Task: estimate the ML-r²SCAN+rVV10 result for orthorhombic Bi₃Na₂Sn in #31.
Answer: single-crystal elastic constant C11 47 GPa

Q: What does ML-r2SCAN meta-GGA give for tetragonal InPt₂Ti₅ in #115?
A: The single-crystal elastic constant C11 is 275 GPa.

Task: estimate the ML-r2SCAN meta-GGA result for CaZr3C2 in P-3m1.
Answer: single-crystal elastic constant C11 242 GPa

Q: What does ML-r2SCAN meta-GGA give for monoclinic La₈Pt₂Y in #12?
A: The single-crystal elastic constant C11 is 52 GPa.